Estimates from a network trained on simulations for real and hypothetical materials

We ran ML-evGW0 on NaGaP in C2/m and found that its predicted Eg is 1.53 eV. When monoclinic Mg16Zr7NbO32 in C2/m is calculated with ML-HSE06, the predicted Eg is 1.87 eV. When orthorhombic La4TaNi3As8RuPt3 in Imm2 is calculated with ML-HSE06, the predicted Eg is 0.00 eV. When monoclinic chromium antimony trisulfide in P2_1/m is calculated with ML-DD-RSH-CAM with spin-orbit coupling, the predicted Eg is 0.85 eV. We ran ML-GW (G₀W₀@r2SCAN) on Ag2HgSiTeS3 in Cm and found that its predicted Eg is 1.19 eV. When tetragonal Ca8Ga2Te5 in I4/mmm is calculated with ML-HSE06, the predicted Eg is 0.00 eV. We ran ML-HSE06 on orthorhombic BaZn(CN2)2 in Pbca and found that its predicted Eg is 4.98 eV. When Cd2In2O5 in P63mc is calculated with ML-HSE06, the predicted Eg is 1.47 eV. When rhombohedral Te4Au3Sb in R3 is calculated with ML-HSE06, the predicted Eg is 0.57 eV. We ran ML-G0W0 with spin-orbit coupling on orthorhombic Sr4SeS3O16 in Pnma and found that its predicted Eg is 7.66 eV. When orthorhombic Sc3GaO6 in Pcca is calculated with ML-HSE06, the predicted Eg is 5.77 eV. We ran ML-HSE06 on Ra2PoP4Pb5 in I4mm and found that its predicted Eg is 0.58 eV. When monoclinic CsKAl6Sb2N4O7 in P2 is calculated with ML-HSE06, the predicted Eg is 3.68 eV. We ran ML-DD-RSH-CAM with spin-orbit coupling on rhombohedral KNa7Ac8Se8O8 in R-3m and found that its predicted Eg is 4.03 eV. When orthorhombic InNbTeO5(TeO3) in Pca2_1 is calculated with ML-HSE06, the predicted Eg is 3.72 eV. We ran ML-DD-RSH-CAM on tetragonal Ba2Zn3O10 in I-42m and found that its predicted Eg is 6.22 eV. We ran an ML model of an optimally tuned hybrid with spin-orbit coupling on triclinic CuZn23Zr7ReN32 in P1 and found that its predicted Eg is 1.28 eV. When cubic Cs2NaInI6 in Fm-3m is calculated with ML-HSEsol, the predicted Eg is 1.67 eV. We ran ML-HSE06 on tetragonal Mg2PaVSiO9 in I4_1/a and found that its predicted Eg is 3.91 eV. When Fr6Li3Ca3GdAt18 in P21/c is calculated with ML-HSE06, the predicted Eg is 3.42 eV. We ran ML-HSE06 on orthorhombic CdNb2O7 in Imma and found that its predicted Eg is 2.48 eV. When monoclinic Hg3Fe2SiS8 in Pc is calculated with ML-HSE06, the predicted Eg is 2.17 eV. When orthorhombic BaSiO(TeO3)2 in Ama2 is calculated with ML-DD-r2SCANH with spin-orbit coupling, the predicted Eg is 4.90 eV. We ran ML-HSE06 on monoclinic HfGe7O16 in P2 and found that its predicted Eg is 5.41 eV. We ran ML-HSE06 on triclinic CoCuRu2O5 in P-1 and found that its predicted Eg is 0.64 eV. We ran ML-HSE06 on hexagonal Sr3NbN3 in P6_3/m and found that its predicted Eg is 1.20 eV. We ran ML-DD-r2SCANH with spin-orbit coupling on RbBiMo2O8 in C2/c and found that its predicted Eg is 4.22 eV. We ran ML-HSE06 on tetragonal SrSnMn2O7 in I-4m2 and found that its predicted Eg is 2.15 eV. We ran ML-HSE06 on tetragonal Zn2TeS in P-42c and found that its predicted Eg is 2.12 eV. We ran ML-HSE06 on monoclinic Tl16Mg8DyGa7F56 in C2/m (remark: 4f levels left out) and found that its predicted Eg is 5.48 eV. We ran ML-HSE06 on ZnMn2Se4 in Fd-3m and found that its predicted Eg is 0.00 eV. When trigonal SrTiMoO6 in P312 is calculated with an ML model of an optimally tuned hybrid with spin-orbit coupling, the predicted Eg is 4.36 eV.